- Sb4SrAg (F-43m): ML-DFT (r2SCAN) solar absorptance of an opaque sample 33 %
- BaLa2NiO5 (Immm): ML-r²SCAN+U bulk modulus (K) 124 GPa